Estimates, from a fitted model

Columns: ML-estimated CTE [10⁻⁶ K⁻¹]; ML-estimated highest phonon frequency [THz]; ML-estimated shear modulus [GPa]
FeNa5As2P6O24 13.9, 36.4, 32.5
Re2PdSr3O9 8.9, 22.8, 56
Y0.99Ca0.01CrO3 9.0, 21.0, 107
In6Ge10Pb 16.9, 5.77, 18.9
Cd2Ge [Fm-3m] 18.5, 4.15, 25.5
Mn3Bi2Ge3O12 8.2, 24.7, 41.5
Zn4La3EuO10 9.5, 19.9, 56
Co2RuO5 10.5, 22.3, 66
H2PdO2 13.6, 80.0, 23.4
BaS3Mo 13.8, 12.5, 25.6
Tb3Y5O12 8.4, 18.4, 66
Ti3IrBa4O12 10.7, 22.9, 65
Al6As 15.1, 11.1, 36.2
Ti2InN2 10.8, 18.5, 86
BaFeGeSe4 [Pnma] 13.1, 9.31, 16.2
TiZrBr7 27.6, 9.34, 6.9
CuAs2O6 8.5, 24.9, 68
InAlTeS6 15.3, 14.1, 14.1
La8Hf3Ti3Sn3Ge9 11.7, 7.62, 46.2